Machine-learning estimates, not calculations

Formula; Functional; Remark; Work of separation [J/m²]
tetragonal zirconium silicon sulfide (001)/fcc lead(111); ML-predicted r²SCAN+rVV10; -; 0.59
Cmcm ZrSi2(021) on P63/mmc Tc(0001); ML-predicted r²SCAN+rVV10; -; 4.12
Pm-3m LaPb3(111) on R-3m TlBiS2(0001); ML-predicted r²SCAN+rVV10; this method failed a lab check: work of separation; 0.39
titanium(0001) deposited on Ti-terminated 312 MAX-type titanium silicon carbide (0001); ML-predicted r²SCAN+rVV10; this method has passed no lab check, and failed one on pairs that react; 4.12